These calculated values have been blurred a little, so none is exact.

Modelling P_Te–H_i in ZnTe with approximate HSE06, one finds that the E(0/2−) - E_VBM is about 1.84 eV.
In approximate r2SCAN, the E(+/0) - E_VBM associated with the Fe_Ga defect in beta-Ga2O3 (No. 12) is 0.59 eV.
[approximate HSE06] The E(0/2−) - E_VBM for interstitial H next to interstitial H in beta-Si3N4 (P63/m) is 5.01 eV.
Based on approximate PBE0, the E(2+/0) - E_VBM for C on Al's site next to Hf on Al's site in alpha-Al2O3 (R-3c) (remark: C_Al–Hf_Al(0) has rearranged away from the named sites) is estimated at about 4.71 eV.
Modelling N on O's site next to a vacancy of Cu in Cu2O (Pn-3m) with approximate r2SCAN, one finds that the acceptor ionization energy (0/−) is 0.15 eV.
For the E(5+/3+) - E_VBM of C_O–La_Zr in monoclinic ZrO2 (remark: the host may rearrange around C_O–La_Zr(+5); C_O–La_Zr(+5) may not be converged), approximate PBE0 yields 3.0 eV.
The table lists the approximate HSE06 E(+/0) - E_VBM for F_i–H_i in GaN (remark: F_i–H_i can rearrange into a lower defect) as about 0.34 eV.
Note that the approximate HSE06 E(2−/3−) - E_VBM for Al_Si–Mg_Si in 4H-SiC is about 2.17 eV.
Modelling the C_O defect in m-HfO2 with approximate HSE06, one finds that the E(3+/+) - E_VBM is 3.3 eV.
The E(−/2−) - E_VBM that approximate r2SCAN assigns to C_O–V_O in monoclinic HfO2 is about 3.8 eV.
According to approximate HSE06, the E(0/2−) - E_VBM for Y on Zr's site next to Y on Zr's site in HfZrO4 (Pc, an ordered alloy) equals 0.97 eV.
In the approximate HSE06 description of C_O–Cl_O in α-Al2O3 (remark: C_O–Cl_O(+4) may not be converged; the host may rearrange around C_O–Cl_O(+3); the host may rearrange around C_O–Cl_O(+4)), the E(4+/3+) - E_VBM is about 1.89 eV.
